Estimates, from a fitted model

ML-estimated index of refraction:
Rb$_{0.8}$K$_{0.2}$CeO$_2$ (rubidium potassium cerium oxide) | 1.87
Ba$_3$InSe$_{3.92}$Te$_{0.08}$Cl (I4/mcm) | 2.29
KMnP$_3$H$_2$O$_7$ | 1.59
NaH2BO3 (P21/c) | 1.47
CaRb$_4$Br$_6$ (calcium rubidium bromide) | 1.60
Cs2Al2SiBi2O9 | 1.87
MnZrO$_4$ (manganese zirconium oxide) | 2.50
KCdN$_3$O$_9$ | 1.59
K$_3$Na$_4$ScSe$_3$O$_{14}$ | 1.57
AlH$_3$Br$_3$N | 1.68
Cs$_2$Co$_2$NiO$_4$ (cesium cobalt nickel oxide) | 1.98
Sn$_{0.4}$Sr$_{0.6}$S (tin strontium sulfide) (Fm$\bar{3}$m) | 2.71
Tl$_{1.92}$Na$_{0.08}$Fe$_2$S$_3$O$_{12}$ | 1.75
RbCoBr$_3$ (rubidium cobalt bromide) | 1.82
Cs$_2$Zn$_2$Cr$_3$O$_{12}$ (cesium zinc chromium oxide) | 1.86
CaTcSeBr8 | 2.18
KMnC$_3$O$_3$ | 1.76
Ba$_2$K$_2$O$_{12}$S$_3$ | 1.59
Co$_{0.098}$Mn$_{0.882}$Fe$_{0.01}$Sn$_{0.97}$Sc$_{0.04}$B$_2$O$_6$ | 1.84
KTa0.9Nb0.1O3 | 2.20
KCoCl$_3$ (potassium cobalt chloride) | 1.68
RbNa$_6$B$_2$O$_6$F (Pnma) | 1.51
DyAlS3 | 2.53
Ca$_3$SrGe$_2$S$_8$ | 2.14